* WB2 on Si(111), with segregated B: ML-DFT-r2SCAN interface energy 1.48 J/m²